1. Pt3Ca on amorphous HfO2: ML-r²SCAN (remark: a learned potential made the glass; this method failed a lab check) effective workfunction Φ_eff 4.04 eV
2. Tl3Ta/a-ZrO2 interface, with 7 O/nm² at the interface: ML-r²SCAN (remark: a learned potential made the glass; this method failed a lab check) effective workfunction Φ_eff 4.58 eV
3. AgIr on amorphous HfO2: ML-r²SCAN (remark: a learned potential made the glass; this method failed a lab check) effective workfunction Φ_eff 4.10 eV
4. Sb3W/a-HfSiO4 interface: ML-r²SCAN (remark: a learned potential made the glass; this method failed a lab check) effective workfunction Φ_eff 4.74 eV
5. crystalline Nb3MgN4/a-HfO2 interface: ML-r²SCAN (remark: a learned potential made the glass; this method failed a lab check) effective workfunction Φ_eff 3.62 eV
6. Ba3Ru/a-SiO2 interface: ML-r²SCAN (remark: a learned potential made the glass; this method failed a lab check) effective workfunction Φ_eff 2.79 eV
7. crystalline Os/a-ZrO2 interface: ML-r²SCAN (remark: a learned potential made the glass; this method failed a lab check) effective workfunction Φ_eff 4.56 eV
8. crystalline HfV/a-ZrO2 interface: ML-r²SCAN (remark: a learned potential made the glass; this method failed a lab check) effective workfunction Φ_eff 3.60 eV
9. AlHf on amorphous Al2O3 with 4.5 O/nm² between them: ML-r²SCAN (remark: a learned potential made the glass; this method failed a lab check) effective workfunction Φ_eff 3.63 eV
10. La3Cu on amorphous HfO2: ML-r²SCAN (remark: a learned potential made the glass; this method failed a lab check) effective workfunction Φ_eff 3.30 eV
11. Ru3W/a-Al2O3 interface: ML-r²SCAN (remark: a learned potential made the glass; this method failed a lab check) effective workfunction Φ_eff 4.43 eV
12. Ba3W/a-Al2O3 interface: ML-r²SCAN (remark: a learned potential made the glass; this method failed a lab check) effective workfunction Φ_eff 3.27 eV
13. Co3Rh on amorphous Al2O3 with 7 O/nm² between them: ML-r²SCAN (remark: a learned potential made the glass; this method failed a lab check) effective workfunction Φ_eff 5.90 eV
14. GaSi3/a-HfO2 interface: ML-r²SCAN (remark: a learned potential made the glass; this method failed a lab check) effective workfunction Φ_eff 3.69 eV
15. CoTc/a-HfSiO4 interface: ML-r²SCAN (remark: a learned potential made the glass; this method failed a lab check) effective workfunction Φ_eff 4.46 eV
16. W3In/a-HfO2 interface: ML-r²SCAN (remark: a learned potential made the glass; this method failed a lab check) effective workfunction Φ_eff 4.01 eV
17. crystalline Mo3Zr/a-Al2O3 interface, with 4.5 O/nm² at the interface: ML-r²SCAN (remark: a learned potential made the glass; this method failed a lab check) effective workfunction Φ_eff 4.16 eV
18. crystalline MoZrC2/a-HfO2 interface: ML-r²SCAN (remark: a learned potential made the glass; this method failed a lab check) effective workfunction Φ_eff 4.18 eV
19. Nb3Mg/a-SiO2 interface: ML-r²SCAN (remark: a learned potential made the glass; this method failed a lab check) effective workfunction Φ_eff 3.41 eV
20. W3Al/a-SiO2 interface: ML-r²SCAN (remark: a learned potential made the glass; this method failed a lab check) effective workfunction Φ_eff 4.09 eV
21. Al3Ru on amorphous SiO2: ML-r²SCAN (remark: a learned potential made the glass; this method failed a lab check) effective workfunction Φ_eff 3.92 eV
22. Ta3Co/a-ZrO2 interface, with 2 O/nm² at the interface: ML-r²SCAN (remark: a learned potential made the glass; this method failed a lab check) effective workfunction Φ_eff 3.92 eV
23. largely disordered Pd3Mo on amorphous ZrO2: ML-r²SCAN (remark: a learned potential made the glass; this method failed a lab check) effective workfunction Φ_eff 4.48 eV
24. Pt3W/a-Al2O3 interface: ML-r²SCAN (remark: a learned potential made the glass; this method failed a lab check) effective workfunction Φ_eff 5.01 eV